## Sc2CuFeO5 (R3m)
ML-r2SCAN+U results
ferromagnetic stabilization energy relative to the lowest competing magnetic order: -203 meV per magnetic atom